Surrogate-model predictions

1. D0a Cu₃Al (021) on a rhombohedral RbLaO₂ (101̄4) substrate: ML-r2SCAN+rVV10 (remark: this method failed a lab check: work of separation) work of separation W_sep 0.95 J m⁻²